Learned estimates of DFT results for possibly hypothetical materials (not calculations):

[ML-r2SCAN] tetragonal InLiMg₂Te₄ [#121]: electronic contribution to the dielectric constant from r2SCAN = 5.7